Surrogate-model predictions

Task: estimate the ML-HSE06 result for interstitial H paired with a Na interstitial in Si-I.
Answer: defect-pair binding energy for H_i(-1) + Na_i(+1) → H_i–Na_i(0) 1 eV

Task: estimate the ML-predicted HSE06 result for the 1NN complex of the Sr-on-Hf substitution with an extra K atom between lattice sites in monoclinic HfO2.
Answer: energy gain upon Sr_Hf(+1) + K_i(+1) → Sr_Hf–K_i(+2) 0.15 eV

Q: What does estimated HSE06 give for a complex of substitutional Mo on the Al sublattice and substitutional Zr on the Al sublattice in sapphire (Al2O3)?
A: The fixed-charge binding energy for Mo_Al(-1) + Zr_Al(-1) → Mo_Al–Zr_Al(-2) is 1.57 eV.

Q: What does surrogate HSE06 give for a zirconium atom occupying an aluminum site beside niobium replacing an aluminum atom in wurtzite AlN?
A: The binding energy associated with Nb_Al(0) + Zr_Al(+1) → Nb_Al–Zr_Al(+1) is 0.56 eV.

Task: estimate the ML-HSE06 result for iron substituting for zirconium paired with germanium in place of one zirconium atom in monoclinic ZrO2 (P21/c).
Answer: binding energy (positive if they attract) (Fe_Zr(+1) + Ge_Zr(+1) → Fe_Zr–Ge_Zr(+2)) 0.07 eV